ML estimates for materials that may not exist (not calculations)

With ML-r2SCAN+rVV10, we obtain for monolayer MoS2 on Co(0001) a unrelaxed work of separation of 1.32 J/m².
With ML-r2SCAN+rVV10, we obtain for ML PtSe$_2$ on a TiSe$_2$ electrode a unrelaxed work of separation of 0.28 J/m².